Cu₅Sc in P-62m, no. 189 by ML-r2SCAN -> root-mean-square Fermi velocity 5.18 ×10⁵ m/s